At the ML-r²SCAN level, Pb4Ir4O13 (F-43m) shows a Debye temp. of 380 K. According to ML-r²SCAN, cubic Na₂AuGa (F4̄3m) has a Debye temp. of 188 K.